Rough figures, taken from calculations and perturbed at random

Crystal & Space group & System & Method & Remark & Result \\
\hline
GaN & - & (O_{N}–Sc_{Ga}) defect complex & approximate HSE06 & - & complex binding energy ((O_{N}–Sc_{Ga})^{•} from O_{N}^{•} + Sc_{Ga}^{×}, energy released on pairing) 0.26 eV \\
HfZrO4 & No. 7 & (Al_{Zr}–Ta_{Hf}) defect complex, modeled as an ordered alloy & approximate HSE06 & - & complex binding energy ((Al_{Zr}–Ta_{Hf})^{×} from Al_{Zr}′ + Ta_{Hf}^{•}, energy released on pairing) 0.39 eV \\
monoclinic ZrO2 & P21/c & F on O's site next to Hf on Zr's site & approximate HSE06 & - & complex binding energy ((F_{O}–Hf_{Zr})^{•} from F_{O}^{•} + Hf_{Zr}^{×}, energy released on pairing) 0.07 eV \\
Si & - & (Se_{Si}–Te_{Si}) defect complex & approximate HSE06 & - & complex binding energy (neutral pair from neutral constituents, energy released on pairing) 1.36 eV \\
2H-MoS2 & No. 194 & (P_{S}–W_{Mo}) defect complex & approximate HSE06 & - & complex binding energy (neutral pair from neutral constituents, energy released on pairing) 0 eV \\
α-Al2O3 & R-3c & C on Al's site next to La on Al's site & approximate HSE06 & the host may rearrange around C_Al(-2) & complex binding energy ((C_{Al}–La_{Al})′′ from C_{Al}′′ + La_{Al}^{×}, energy released on pairing) 0.81 eV \\
4H-SiC & - & (C_{Si}–N_{C}) defect complex & approximate HSE06 & - & complex binding energy ((C_{Si}–N_{C})^{•} from C_{Si}^{×} + N_{C}^{•}, energy released on pairing) -0.07 eV \\
m-HfO2 & - & (Nb_{Hf}–Sr_{Hf}) defect complex & approximate HSE06 & - & complex binding energy ((Nb_{Hf}–Sr_{Hf})′ from Nb_{Hf}^{•} + Sr_{Hf}′′, energy released on pairing) 0.88 eV \\
CdTe & - & (Cl_{Te}–Ga_{Cd}) defect complex & approximate HSE06 & - & complex binding energy (neutral pair from neutral constituents, energy released on pairing) 0.62 eV \\
Si2N2O & Cmc21 & C on N's site next to C on N's site & approximate HSE06 & - & complex binding energy (neutral pair from neutral constituents, energy released on pairing) -0.22 eV \\